# Properties predicted by machine learning (not first-principles results)

| Crystal | Symmetry | Functional | Shear modulus of elasticity [GPa] |
|---|---|---|---|
| HfV2B4 | Immm | ML-r²SCAN | 239 |
| KPa$_3$O$_8$ | P1, triclinic | ML-r2SCAN+rVV10 | 61 |
| Y$_2$RuGa | P4/mmm, tetragonal | ML-r²SCAN | 44.0 |
| Ta$_4$Si$_2$Ge$_3$ | P-3m1, trigonal | ML-r²SCAN | 86 |
| Rb$_2$Gd$_4$Co$_3$Se$_{20}$ | P4/m, tetragonal | ML-r²SCAN | 20.8 |
| Co$_2$FeN$_3$ | Imm2, orthorhombic | ML-r²SCAN | 55 |
| Cs$_2$RbLiF$_4$ | Pmc2$_1$, orthorhombic | ML-r²SCAN | 11.0 |
| Rh3ZnAl2 | P4/mmm | ML-r²SCAN | 114 |